Estimates for ideal, clean interfaces

| crystal | functional | remark | work of separation [J/m²] |
|---|---|---|---|
| orthorhombic molybdenum trioxide (100)/hexagonal indium nitride (10-10) stack | estimated r2SCAN+rVV10 | - | 0.6 |
| face-centered cubic platinum(100)/orthorhombic osmium diphosphide (101) stack | estimated r2SCAN+rVV10 | this method failed a lab check: work of separation | 3.7 |
| tetragonal Nb5Te4(110)/monoclinic Hf2Te(001) stack | estimated r2SCAN+rVV10 | - | 1.3 |
| Td-TaIrTe4(001)/hexagonal LaCu2(10-10) stack | estimated r2SCAN+rVV10 | - | 1.3 |
| ruthenium(0001)/germanium dioxide (100) (rutile type) | estimated r2SCAN+rVV10 | this method failed a lab check: a work of adhesion's change between two substrates | 1.5 |
| tetragonal molybdenum dioxide (100)/rhombohedral molybdenum disulfide (0001) stack | estimated r2SCAN+rVV10 | this method failed a lab check: work of separation | 0.3 |
| cubic MgAg(100)/monoclinic hafnium oxide (11-1) stack | estimated r2SCAN+rVV10 | this method failed a lab check: work of separation | 1.3 |
| Pm-3m ScPt3(110) on Fd-3m Ge(110) | estimated r2SCAN+rVV10 | this method failed a lab check: work of separation | 3.4 |
| orthorhombic Y4C5(100)/trigonal calcium magnesium nitride (0001) stack | estimated r2SCAN+rVV10 | this method failed a lab check: work of separation | 1 |
| P4/mmm MnGa(001) on P63/mmc Cr2AlC(0001) | estimated r2SCAN+rVV10 | - | 4.9 |
| hexagonal scandium diboride (10-11)/orthorhombic scandium monogermanide (111) stack | estimated r2SCAN+rVV10 | - | 2.6 |
| A15 tungsten(110)/cubic trimolybdenum silicide (110) stack | estimated r2SCAN+rVV10 | - | 7.2 |
| hexagonal cadmium selenide (10-10)/hexagonal CaAgP(10-10) stack | estimated r2SCAN+rVV10 | - | 1.5 |
| rhombohedral chromium tribromide (0001)/cubic xenon(111) stack | estimated r2SCAN+rVV10 | - | 0.2 |
| cubic lanthanum(100)/cubic zinc telluride (110) stack | estimated r2SCAN+rVV10 | this method failed a lab check: work of separation | 1.7 |
| hexagonal yttrium disilicide (11-20)/trigonal SrZn2P2(0001) stack | estimated r2SCAN+rVV10 | this method failed a lab check: work of separation | 1.5 |